crystal	symmetry	theory	shear modulus G [GPa]
SePS3	No. 12	ML-r²SCAN+rVV10	9
YbZnCuNi6IrRu	No. 47	ML-r2SCAN meta-GGA	75
V3Ga8Fe2W3	No. 15	ML-r2SCAN meta-GGA	83
La2Sc2Ir9Pt	No. 139	ML-r2SCAN meta-GGA	85